Surrogate-model predictions

{"compound": "film of tetragonal Ti3Ge (110) on hexagonal Mn5Ge3 (10-10)", "method": "ML-estimated r2SCAN+rVV10", "work of separation [J/m²]": 2.9}
{"compound": "Fm-3m HgPo(100) on I-4 ZnGa2Te4(100)", "method": "ML-estimated r2SCAN+rVV10", "remark": "this method failed a lab check: work of separation", "work of separation [J/m²]": 0.32}
{"compound": "P2/c LuTaO4(010) on P63/mmc LaSeF(0001)", "method": "ML-estimated r2SCAN+rVV10", "work of separation [J/m²]": 0.78}
{"compound": "film of cubic iridium (111) on cubic iron (110)", "method": "ML-estimated r2SCAN+rVV10", "work of separation [J/m²]": 5.69}
{"compound": "Pm-3m PrCd(100) on Fm-3m Al(111)", "method": "ML-estimated r2SCAN+rVV10", "work of separation [J/m²]": 2.07}
{"compound": "P4/mmm CoPt(001) on P-3m1 La2O2S(01-11)", "method": "ML-estimated r2SCAN+rVV10", "remark": "this method failed a lab check: work of separation", "work of separation [J/m²]": 1.73}
{"compound": "film of MAX-phase Zr2InN (10-10) on orthorhombic potassium peroxide (110)", "method": "ML-estimated r2SCAN+rVV10", "remark": "this method failed a lab check: work of separation", "work of separation [J/m²]": 0.36}
{"compound": "film of tetragonal potassium tetrachloroplatinate (001) on orthorhombic Ba2ZnSb2 (010)", "method": "ML-estimated r2SCAN+rVV10", "work of separation [J/m²]": 0.42}